Surrogate-model predictions

{"compound": "ZnS", "space_group": "F-43m", "system": "Si migration by the interstitial mechanism, zinc-blende, charge -2", "method": "surrogate DFT-r2SCAN", "migration barrier [eV]": 0.98}
{"compound": "SiC", "space_group": "F-43m", "system": "N migration by the vacancy mechanism, 3C, on C's site, paired with a vacancy of C, charge -2", "method": "surrogate DFT-r2SCAN", "migration barrier [eV]": 3.94}
{"compound": "tin dioxide", "space_group": "No. 136", "system": "interstitial vanadium diffusion, rutile, +2 charge state", "method": "ML-estimated DFT-r2SCAN", "migration barrier [eV]": 1}
{"compound": "cobalt disilicide", "space_group": "No. 225", "system": "diffusion of cobalt-site potassium via cobalt vacancies, fluorite-type", "method": "estimated DFT-r2SCAN", "migration barrier [eV]": 2.91}
{"compound": "ZnSe", "space_group": "F-43m", "system": "In migration by the vacancy mechanism, zinc-blende, on Zn's site, paired with a vacancy of Zn, charge -1", "method": "ML-DFT-HSE06", "migration barrier [eV]": 1.54}
{"compound": "silicon", "system": "diffusion of silicon-site boron via silicon vacancies, -2 charge state", "method": "surrogate DFT-HSE06", "migration barrier [eV]": 2.24}
{"compound": "BAs", "space_group": "F-43m", "system": "Zr migration by the interstitial mechanism, zinc-blende, charge 0", "method": "estimated DFT-r2SCAN", "migration barrier [eV]": 2.7}
{"compound": "hafnium silicate", "space_group": "No. 141", "system": "Taᵢ diffusion, zircon-type, +3 charge state", "method": "ML-estimated DFT-r2SCAN", "migration barrier [eV]": 0.73}
{"compound": "titanium disilicide", "space_group": "No. 70", "system": "diffusion of silicon-site manganese via silicon vacancies, C54", "method": "ML-predicted DFT-r2SCAN", "migration barrier [eV]": 1.25}
{"compound": "scandia", "space_group": "No. 206", "system": "Coᵢ diffusion, bixbyite, +2 charge state", "method": "surrogate DFT-HSE06", "migration barrier [eV]": 1.38}
{"compound": "calcium fluoride", "space_group": "No. 225", "system": "Kᵢ diffusion, fluorite-type, +1 charge state", "method": "estimated DFT-r2SCAN", "migration barrier [eV]": 2.08}
{"compound": "gallium phosphide", "system": "diffusion of phosphorus-site nitrogen via phosphorus vacancies, -3 charge state", "method": "surrogate DFT-r2SCAN", "migration barrier [eV]": 2.79}
{"compound": "zinc telluride", "system": "Fᵢ diffusion, +1 charge state", "method": "ML-predicted DFT-r2SCAN", "migration barrier [eV]": 0.74}
{"compound": "GeO2", "space_group": "P42/mnm", "system": "C migration by the interstitial mechanism, rutile, charge -2", "method": "surrogate DFT-r2SCAN", "migration barrier [eV]": 1.75}
{"compound": "germanium", "system": "diffusion of germanium-site rhenium via germanium vacancies, neutral", "method": "surrogate DFT-r2SCAN", "migration barrier [eV]": 1.41}
{"compound": "tungsten diselenide", "space_group": "No. 194", "system": "Geᵢ diffusion, bulk 2H, -2 charge state", "method": "estimated DFT-r2SCAN", "migration barrier [eV]": 1.29}
{"compound": "tin monoxide", "space_group": "No. 129", "system": "Nᵢ diffusion, tetragonal, -3 charge state", "method": "ML-predicted DFT-HSE06", "migration barrier [eV]": 1.25}
{"compound": "SiGe", "space_group": "No. 216", "system": "Sᵢ diffusion, ordered zinc-blende, +1 charge state", "method": "surrogate DFT-HSE06", "migration barrier [eV]": 1.61}
{"compound": "ZrSiO4", "space_group": "I41/amd", "system": "Br migration by the interstitial mechanism, zircon-type, charge +1", "method": "ML-DFT-HSE06", "migration barrier [eV]": 0.25}
{"compound": "boron nitride", "space_group": "No. 194", "system": "Iᵢ diffusion, hexagonal, +1 charge state", "method": "ML-predicted DFT-r2SCAN", "migration barrier [eV]": 0.23}
{"compound": "InP", "space_group": "F-43m", "system": "Ti migration by the interstitial mechanism, zinc-blende, charge +3", "method": "estimated DFT-r2SCAN", "migration barrier [eV]": 1.65}
{"compound": "gallium arsenide", "system": "diffusion of gallium-site strontium via gallium vacancies, -4 charge state", "method": "ML-estimated DFT-r2SCAN", "migration barrier [eV]": 2.38}
{"compound": "yttrium oxyfluoride", "space_group": "No. 166", "system": "Taᵢ diffusion, rhombohedral, +2 charge state", "method": "ML-estimated DFT-HSE06", "migration barrier [eV]": 1.8}
{"compound": "gallium antimonide", "system": "diffusion of gallium-site manganese via gallium vacancies, +2 charge state", "method": "ML-DFT-HSE06", "migration barrier [eV]": 1.65}
{"compound": "In2O3", "space_group": "Ia-3", "system": "Mo migration by the interstitial mechanism, bixbyite, charge +2", "method": "ML-estimated DFT-r2SCAN", "migration barrier [eV]": 1.6}
{"compound": "zirconium dioxide", "space_group": "No. 137", "system": "interstitial vanadium diffusion, tetragonal, +2 charge state", "method": "ML-DFT-r2SCAN", "migration barrier [eV]": 2.35}
{"compound": "LaAlO3", "space_group": "R-3c", "system": "Co migration by the interstitial mechanism, rhombohedral, charge +2", "method": "ML-DFT-r2SCAN", "migration barrier [eV]": 2.18}
{"compound": "BeO", "space_group": "P63mc", "system": "Zr migration by the interstitial mechanism, wurtzite, charge +4", "method": "surrogate DFT-r2SCAN", "migration barrier [eV]": 2.92}
{"compound": "hafnia", "space_group": "No. 14", "system": "Pdᵢ diffusion, monoclinic, neutral", "method": "ML-DFT-HSE06", "migration barrier [eV]": 2.32}
{"compound": "silicon nitride", "space_group": "No. 176", "system": "diffusion of nitrogen-site selenium via nitrogen vacancies, β-phase, +2 charge state", "method": "surrogate DFT-HSE06", "migration barrier [eV]": 5.12}
{"compound": "aluminum oxide", "space_group": "No. 167", "system": "diffusion of aluminum-site iron via aluminum vacancies, corundum, -2 charge state", "method": "ML-estimated DFT-r2SCAN", "migration barrier [eV]": 2.49}
{"compound": "cadmium telluride", "system": "Tiᵢ diffusion, +4 charge state", "method": "ML-predicted DFT-r2SCAN", "migration barrier [eV]": 1.33}